Surrogate-model predictions

## theta-alumina, Li-H pair (Li$_{Al}$–H$_{i}$)
ML-HSE results
remark: shallow levels aren't counted
(+1/0) defect level above the top of the valence band: 0.57 eV

## monoclinic hafnium oxide [P2$_{1}$/c], Se-C pair (Se$_{O}$–C$_{i}$)
estimated HSE results
remark: shallow levels aren't counted
(-3/-4) defect level above the top of the valence band: 5.67 eV

## 4H-silicon carbide, Re-Na pair (Re$_{Si}$–Na$_{i}$)
ML-HSE results
remark: shallow levels aren't counted
(0/-1) defect level above the top of the valence band: 2.46 eV